Estimates for ideal, clean interfaces

Formula, Theory, Remark, Work of separation [J m⁻²]
interface between CuZn(110) and fluorite-type PbF2(111), surrogate r²SCAN+rVV10, this method failed a lab check: a work of adhesion's change between two substrates, 0.57
interface between Al(111) and scheelite-type CaMoO4(112), surrogate r²SCAN+rVV10, this method failed a lab check: a work of adhesion's change between two substrates, 0.64
Hf5Te4(110) [I4/m]/TaNi2(001) [I4/mmm] stack, surrogate r²SCAN+rVV10, -, 2.34
interface between CuZn(110) and Ti-terminated Mn5Si3-type Ti5Si3(10−11), surrogate r²SCAN+rVV10, "this method has passed no lab check, and failed one on pairs that react", 3.08
ZrRu(100) [Pm-3m]/NiTe2(0001) [P-3m1] stack, surrogate r²SCAN+rVV10, -, 2.78
Y5Ge3(0001) [P63/mcm]/Mg(0001) [P63/mmc] stack, surrogate r²SCAN+rVV10, -, 1.47
PtCoO2(01-12) [R-3m]/BeF2(10-10) [P3121] stack, surrogate r²SCAN+rVV10, this method failed a lab check: work of separation, 0.87
Pt(111) [Fm-3m]/SrAgP(0001) [P63/mmc] stack, surrogate r²SCAN+rVV10, this method failed a lab check: work of separation, 2.91